Estimates for ideal, clean interfaces

TiSb2(101) (I4/mcm) grown on BaWO4(101) (I41/a) | surrogate r²SCAN+rVV10 (remark: this method failed a lab check: work of separation) | work of separation 0.73 J/m²